Predictions of a model fitted to DFT for known or invented materials:

When the monolayer Bi₂Se₃/IrTe₂ interface is calculated with ML-r²SCAN+rVV10, the unrelaxed work of separation is 0.29 J/m².
When cubic Ir(111) covered by tetragonal TmOI(001) is calculated with ML-r²SCAN+rVV10 (remark: this method failed a lab check), the work of separation is 0.59 J/m².
We ran ML-r²SCAN+rVV10 on Sc(0001) on PtCoO2(01−12) (delafossite structure) (remark: this method failed a lab check) and found that its work of separation is 5.04 J/m².
We ran ML-r2SCAN on amorphous Ti58Al32Ba10 oxide (remark: a learned potential made the glass) and found that its static dielectric constant is 18.7.